MgGa2Se4 in bilayer form by ML-r2SCAN+rVV10 (remark: this method failed a lab check) → work of separation 0.25 J/m²
Cu3S2O6Cl2 in bilayer form by ML-r2SCAN+rVV10 (remark: this method failed a lab check) → work of separation 0.25 J/m²
bilayer YCl3 by ML-r2SCAN+rVV10 (remark: this method failed a lab check) → work of separation 0.15 J/m²
bilayer La2AsBr2 by ML-r2SCAN+rVV10 (remark: this method failed a lab check) → work of separation 0.20 J/m²
Fe3S4 in bilayer form by ML-r2SCAN+rVV10 (remark: this method failed a lab check) → work of separation 0.38 J/m²
PbBi2Se4 in bilayer form by ML-r2SCAN+rVV10 (remark: this method failed a lab check) → work of separation 0.29 J/m²
Cu3Se2O6Cl2 in bilayer form by ML-r2SCAN+rVV10 (remark: this method failed a lab check) → work of separation 0.27 J/m²
bilayer YPS4 by ML-r2SCAN+rVV10 (remark: this method failed a lab check) → work of separation 0.22 J/m²
bilayer NbAsS4 by ML-r2SCAN+rVV10 (remark: this method failed a lab check) → work of separation 0.28 J/m²
bilayer ZnCl(OH) by ML-r2SCAN+rVV10 (remark: this method failed a lab check) → work of separation 0.34 J/m²
Mg2FeO3Br in bilayer form by ML-r2SCAN+rVV10 (remark: this method failed a lab check) → work of separation 0.30 J/m²
InSiTe3 in bilayer form by ML-r2SCAN+rVV10 (remark: this method failed a lab check) → work of separation 0.26 J/m²
Zn2NiSe4 in bilayer form by ML-r2SCAN+rVV10 (remark: this method failed a lab check) → work of separation 0.41 J/m²
bilayer CrBr3 by ML-r2SCAN+rVV10 (remark: this method failed a lab check) → work of separation 0.20 J/m²
Cu2WS4 in bilayer form by ML-r2SCAN+rVV10 (remark: this method failed a lab check) → work of separation 0.27 J/m²
GeV in bilayer form by ML-r2SCAN+rVV10 (remark: this method failed a lab check) → work of separation 0.42 J/m²
Nb3Br8 in bilayer form by ML-r2SCAN+rVV10 (remark: this method failed a lab check) → work of separation 0.24 J/m²
MnAs2F12 in bilayer form by ML-r2SCAN+rVV10 (remark: this method failed a lab check) → work of separation 0.24 J/m²
bilayer ZrTeSe4 by ML-r2SCAN+rVV10 (remark: this method failed a lab check) → work of separation 0.27 J/m²
In2Te5 in bilayer form by ML-r2SCAN+rVV10 (remark: this method failed a lab check) → work of separation 0.28 J/m²
AsTe in bilayer form by ML-r2SCAN+rVV10 (remark: this method failed a lab check) → work of separation 0.35 J/m²
MgCu3I2(OH)6 in bilayer form by ML-r2SCAN+rVV10 (remark: this method failed a lab check) → work of separation 0.62 J/m²
AgAlP2Se6 in bilayer form by ML-r2SCAN+rVV10 (remark: this method failed a lab check) → work of separation 0.26 J/m²
AcS3 in bilayer form by ML-r2SCAN+rVV10 (remark: this method failed a lab check) → work of separation 0.30 J/m²